Machine-learning estimates, not calculations

Formula & Functional & Remark & Result \\
\hline
tetragonal K2PtCl4 (111)/tetragonal SnO2 (100) & surrogate r2SCAN+rVV10 & - & interface separation energy 0.52 J/m2 \\
hexagonal WC (11-20)/cubic NiAl (110) & surrogate r2SCAN+rVV10 & - & interface separation energy 3.67 J/m2 \\
tetragonal V3B2 (100)/α-SrTa2O6 (100) & surrogate r2SCAN+rVV10 & this method failed a lab check: work of separation & interface separation energy 2.07 J/m2 \\
Al (001) on rock salt-structured TiC (110) & surrogate r2SCAN+rVV10 & this method has passed no lab check, and failed one on pairs that react & work of interfacial separation per unit area 3.73 J/m2 \\
P63/mmc Ta2GaC(0001) on Fm-3m CaSe(100) & surrogate r2SCAN+rVV10 & this method failed a lab check: work of separation & interface separation energy 1.23 J/m2 \\
Fe (110) on Hf-terminated orthorhombic perovskite-structured SrHfO3 (101) & surrogate r2SCAN+rVV10 & this method failed a lab check: a work of adhesion's change between two substrates & work of interfacial separation per unit area 1.63 J/m2 \\
vacancy-ordered double perovskite Cs2ZrCl6 (110)/rhombohedral Bi2Se3 (0001) & surrogate r2SCAN+rVV10 & - & interface separation energy 0.15 J/m2 \\
P63/mmc Be(0001) on I-42m V3S(101) & surrogate r2SCAN+rVV10 & - & interface separation energy 3.17 J/m2 \\